Estimates, from a fitted model

Columns: ML-estimated band gap energy [eV]; ML-estimated bulk modulus [GPa]; ML-estimated Debye temperature [K]; ML-estimated room-temperature thermal conductivity [W/(cm K)]; ML-estimated elastic modulus [GPa]
RbB5PbO9 | 3.13, 43, 359, 0.0240, 64
HfSe1.43S0.57 | 1.33, 37, 201, 0.0489, 61
Ba2TlTe2 | 1.74, 27, 142, 0.0081, 38.9
HgS0.95Cr0.05O4 | 3.85, 69, 248, 0.0199, 54
Mg2BPO6 [#2] | 7.67, 110, 695, 0.0487, 165
Ce5As2S9Cl3 | 2.27, 50, 260, 0.0099, 62
BaCa(S2)2 | 2.66, 47, 270, 0.0171, 56
AgMg2AlS4 | 3.52, 64, 310, 0.0139, 56
YS2 | 2.16, 80, 349, 0.0288, 107
Ca0.9Mn0.1Te | 2.86, 41, 228, 0.0224, 60
Li2GeW0.25Te0.75O6 | 4.10, 100, 512, 0.0326, 147
InAg(SO4)2 | 4.17, 50, 323, 0.0178, 62
Zn0.47Bi0.53Te | 0.48, 36, 168, 0.0092, 46.0
Lu2NiMnS6 | 0.79, 68, 279, 0.0158, 91
LaCr3Ga4O12 | 2.96, 200, 568, 0.0350, 234
SrYAgO3 [#63] | 3.57, 100, 341, 0.0237, 115